The following values are all machine-learning estimates of the named functional's results, rather than calculations or measurements. Some random noise has been added.

The dopant segregation energy (positive if the dopant prefers the semiconductor interior to every interface site) that estimated r2SCAN assigns to the Ca5Ge3 (relaxed from COD 1525750)/Si(001) heterointerface hosting one Ag atom in an interstitial position (remark: an idealized interface) is -1.99 eV.
Estimated r2SCAN puts the segregation energy (best interface site versus semiconductor bulk, negative values favour pile-up) for the Ti5Si3/Ge(001) interface with a single Nb interstitial (remark: an idealized interface) at about -2.53 eV.
Turning to a single W interstitial at an interface site in the amorphous Ga0.9Al0.1O1.5/Si(001) stack (remark: an idealized interface; a learned potential made the glass), the estimated r2SCAN segregation energy (best interface site versus semiconductor bulk, negative values favour pile-up) amounts to 0.0 eV.
Using estimated r2SCAN, we find that the minimum segregation energy (interface minus semiconductor interior, at the most favourable site) for F at an interstitial site at an interface site in the Tl/Si(001) stack (remark: an idealized interface) is -2.1 eV.
The table lists the estimated r2SCAN segregation energy (best interface site versus semiconductor bulk, negative values favour pile-up) for a single W interstitial at the Zr2Si (relaxed from COD 2310931)/Si(111) interface (remark: an idealized interface) as -2.35 eV.
Estimated r2SCAN puts the best-site segregation energy for an interface between Zn and SiGe(001) containing one Cl atom in an interstitial position (remark: an idealized interface) at -3.83 eV.
Question: For a single C atom replacing Si at the Si(110) face beneath a layer of ZrSi2 (C49) (remark: an idealized interface), what is the segregation energy in estimated r2SCAN? Answer: about -0.8 eV.
Applied to the Hf_i defect at the junction of PtGe2 and Ge(111) (remark: an idealized interface), estimated r2SCAN gives the segregation energy (energy change on moving the dopant from inside the semiconductor to its most stable interface site) as -2.9 eV.
